Formula; Space group; System; Method; Remark; Result
YCr2As3; P2_1/m, monoclinic; -; ML-r2SCAN+rVV10; -; interband part of Im ε(ω) at a photon energy of 3 eV 14
La2Ir5In3; Ibam, orthorhombic; -; ML-r²SCAN; -; interband part of Im ε(ω) at a photon energy of 3 eV 13
Cs2Mg(CO3)2; C2/m, monoclinic; -; ML-r2SCAN shifted to the HSE06 gap; -; constringence 67
Ba8Pt7RhF47; I4; -; ML-r²SCAN; -; bulk modulus −V(∂P/∂V) 44 GPa
ZrNi3(0001)/HfRu(100) junction; -; -; ML-r2SCAN+rVV10; -; Φ(film) − Φ(substrate) 0.5 eV
a-Te0.61Ba0.23Nb0.16O1.85; -; -; ML-r2SCAN+rVV10; a learned potential made the glass; average cation coordination 5.2
amorphous Hf39Pd26Bi21Y14 oxide; -; -; ML-r2SCAN+rVV10; a learned potential made the glass; avg. bond length 2.18 angstrom
BiCu3Te3; R-3, rhombohedral; at 300 K; ML-r2SCAN+rVV10; -; thermal-conductivity-weighted median phonon group velocity 1.4 km/s